Estimates for ideal, clean interfaces

P63/m PrBr3 (10-10)/R-3 ZnSnF6 (01-12) stack by ML-estimated r²SCAN+rVV10 => work of separation 0.27 J/m²
Pnma PdGe(011) on R-3m PdCoO2(01-15) by ML-estimated r²SCAN+rVV10 => work of separation 2.48 J/m²
Fd-3m ZnGa2O4 (100)/I-4 ZnAl2Te4 (100) stack by ML-estimated r²SCAN+rVV10 => work of separation 1.29 J/m²
P63/mmc Hf(10-11) on I-42d ZnGeAs2(100) by ML-estimated r²SCAN+rVV10 (remark: this method failed a lab check: work of separation) => work of separation 3.03 J/m²
Pnnm CuSe2 (010)/P63/mmc Ti3Al (0001) stack by ML-estimated r²SCAN+rVV10 => work of separation 3.21 J/m²
I4/mmm TiGa3 (112)/Pnma YScO3 (110) stack by ML-estimated r²SCAN+rVV10 (remark: this method failed a lab check: work of separation) => work of separation 1.57 J/m²
Cmmm BiTi8O7 (010)/Fm-3m Xe (111) stack by ML-estimated r²SCAN+rVV10 (remark: this method failed a lab check: work of separation) => work of separation 0.27 J/m²
interface between Na (110) and LaB6 (111) by ML-estimated r²SCAN+rVV10 (remark: this method has passed no lab check, and failed one on pairs that react) => work of separation 0.91 J/m²
Pm-3m ZrIr3(100) on Fd-3m ZrMo2(111) by ML-estimated r²SCAN+rVV10 => work of separation 6.21 J/m²
Pm-3m PrMg (100)/Cmcm ScGe2 (010) stack by ML-estimated r²SCAN+rVV10 => work of separation 2.83 J/m²
I4/mmm VNi3 (101)/P63/mmc Ru (0001) stack by ML-estimated r²SCAN+rVV10 => work of separation 5.28 J/m²
P42/mnm MgH2 (100)/P21/c As2Se3 (010) stack by ML-estimated r²SCAN+rVV10 => work of separation 0.27 J/m²